Surrogate-model predictions

1. amorphous Sb80Ta20 oxide: an ML model of a learned potential mass density 4.93 g/cm^3
2. amorphous Si59Ti35Y6 oxide: an ML model of a learned potential mass density 2.85 g/cm^3